Task: estimate the ML-r²SCAN+rVV10 result for amorphous Al70La25Si5 oxynitride with 48% N (remark: a learned potential made the glass).
Answer: formation energy relative to the pure elements -2.38 eV per atom